Estimates for ideal, clean interfaces

ML-predicted r²SCAN+rVV10 predicts that a film of antiperovskite Ti3AlN(110) on TiSi2(001) [Cmcm] has a work of separation of 4.11 J/m2.
ML-predicted r²SCAN+rVV10 predicts that a film of cubic ZrIr3(100) on pyrite-type RuSe2(100) (remark: this method failed a lab check: work of separation) has a work of separation of 2.7 J/m2.
ML-predicted r²SCAN+rVV10 predicts that a film of hexagonal ZrB2(10-11) on rhombohedral La2GeI2(0001) (remark: this method failed a lab check: work of separation) has a work of separation of 0.51 J/m2.
ML-predicted r²SCAN+rVV10 gives Pm-3m MgPd(110) on P-62m Yb3Si5(10-11) a work of separation of 1.95 J/m2.
ML-predicted r²SCAN+rVV10 predicts that a film of fcc Au(100) on tetragonal PdS(001) (remark: this method failed a lab check: work of separation) has a work of separation of 1.6 J/m2.
ML-predicted r²SCAN+rVV10 gives a film of hexagonal Ti5Si3(10-11) on antifluorite Rh2P(110) a work of separation of 3.91 J/m2.
ML-predicted r²SCAN+rVV10 predicts that a film of rock-salt HoS(100) on hexagonal Re(10-11) has a work of separation of 2.51 J/m2.
ML-predicted r²SCAN+rVV10 predicts that P-31m SrSb2O6(11-20) on R3m InSe(0001) has a work of separation of 0.31 J/m2.
ML-predicted r²SCAN+rVV10 predicts that P21/m HfSe3(10-1) on Cmcm Ta3N5(001) has a work of separation of 1.07 J/m2.
ML-predicted r²SCAN+rVV10 gives F-43m YNiSb(110) on R-3m KNdS2(10-14) a work of separation of 0.88 J/m2.
ML-predicted r²SCAN+rVV10 predicts that a film of cubic LaMg2(110) on cubic FeNi3(110) has a work of separation of 3.27 J/m2.
ML-predicted r²SCAN+rVV10 gives a film of tetragonal ZrH2(101) on cubic KZnF3(100) (remark: this method failed a lab check: work of separation) a work of separation of 1.19 J/m2.
ML-predicted r²SCAN+rVV10 gives a film of hcp Tl(10-11) on rhombohedral ScAlCO(01-12) (remark: this method failed a lab check: work of separation) a work of separation of 0.7 J/m2.
ML-predicted r²SCAN+rVV10 gives Fm-3m NaI(100) on I-42m Zr3GeO8(001) a work of separation of 0.3 J/m2.
ML-predicted r²SCAN+rVV10 predicts that a Cu(001) coating on KMgF3(110) (remark: this method failed a lab check: a work of adhesion's change between two substrates) has a work of separation of 0.53 J/m2.
ML-predicted r²SCAN+rVV10 gives a film of perovskite YCrO3(001) on cubic Cu3NbS4(110) a work of separation of 1.27 J/m2.